Calculated results with some random noise added

Crystal & Space group & Case & Method & Remark & Result \\
\hline
polar orthorhombic HfO2 & - & C in place of one O atom & approximate HSE06 & - & E(-1/-2) − E_VBM 3.13 eV \\
hexagonal La2O3 & - & F on O's site next to interstitial O & approximate HSE06 & F_O–O_i(-1) has rearranged away from the named sites & binding energy (positive if they attract) (F_O(+1) + O_i(-2) → F_O–O_i(-1)) 0.7 eV \\
m-ZrO2 & - & Y on Zr's site & approximate HSE06 & - & CBM-referenced depth of ε(0/-1) 5.05 eV \\
bixbyite In2O3 & - & missing oxygen atom beside a zirconium atom occupying an indium site & approximate HSE06 & - & +2/+1 level, VBM-referenced 2.54 eV \\
β-Ga2O3 & - & N substituting for O next to S replacing an O atom & approximate HSE06 & - & ε(+3/+1) above the valence band maximum 1.36 eV \\
InGaZnO4 & P2/m & complex of tungsten in place of one indium atom and an extra, interstitial oxygen atom, an ordered alloy & approximate HSE06 & - & +3/+1 thermodynamic level (from VBM) 1.78 eV \\
GeO2 & P3121 & aluminum migration by the interstitial mechanism, α-quartz, charge +1 & approximate HSE06 & - & migration enthalpy (in all three dimensions) 2.63 eV \\
wurtzite GaN & - & C substituting for Ga adjacent to S occupying one N site & approximate HSE06 & - & energy released by the reaction C_Ga(+1) + S_N(+1) + e⁻ → C_Ga–S_N(+1) 1.58 eV \\
diamond & - & Mg on the C sublattice immediately neighbouring the V_C defect & approximate HSE06 & - & association energy for Mg_C(+1) + v_C(0) → Mg_C–v_C(+1) 7.56 eV \\
HfZrO4 & Pc & complex of H at an interstitial site and La at a site normally held by Hf at nearest-neighbour separation, an ordered alloy & approximate HSE06 & - & energy of the 0/-2 transition above the valence band top 3.46 eV \\
germanium & - & B on Ge's site next to interstitial Li & approximate HSE06 & - & binding energy (positive if they attract) (B_Ge(-1) + Li_i(+1) → B_Ge–Li_i(0)) -0.16 eV \\
wurtzite ZnO & P63mc & V_Zn vacancy beside the Zn vacancy & approximate HSE06 & the host may rearrange around v_Zn–v_Zn(0) & fixed-charge binding energy (q = 0) 1.44 eV \\
SiGe, ordered as zinc blende (the real alloy is random) & - & P at a Ge site next to a F interstitial & approximate HSE06 & P_Ge–F_i(+2) can rearrange into a lower defect; at or just beyond a band edge in HSE06 & location of ε(+2/0) above the valence band edge 0.11 eV \\
zinc-blende GaP & F-43m & Cd on Ga's site next to a vacancy of Ga & approximate HSE06 & Cd_Ga–v_Ga can rearrange into a lower defect; v_Ga can rearrange into a lower defect & fixed-charge binding energy for Cd_Ga(-1) + v_Ga(-2) → Cd_Ga–v_Ga(-3) -0.47 eV \\
silicon & - & Al replacing a Si atom next to a H interstitial & approximate HSE06 & - & neutral binding energy 2.26 eV \\
zinc-blende GaAs & - & substitutional Ga on the As sublattice & approximate HSE06 & - & transition level above valence band (+1/0) -0.08 eV \\